Surrogate-model predictions

I-42m Zr<sub>3</sub>GeO<sub>8</sub>(001) grown on R-3m BaSiF<sub>6</sub>(10-10) / ML-estimated r2SCAN+rVV10 / separation work 0.53 J/m2
Mg(0001)/SnO<sub>2</sub>(110) / ML-estimated r2SCAN+rVV10 (remark: this method failed a lab check: a work of adhesion's change between two substrates) / ideal work of separation (W<sub>sep</sub>) 2.56 J/m2
Cmc2<sub>1</sub> Mg<sub>2</sub>PN<sub>3</sub>(100) grown on R-3c AlF<sub>3</sub>(0001) / ML-estimated r2SCAN+rVV10 / separation work 0.55 J/m2
Fm-3m Al(100) grown on Pnnm Pd<sub>2</sub>B(110) / ML-estimated r2SCAN+rVV10 / separation work 2.77 J/m2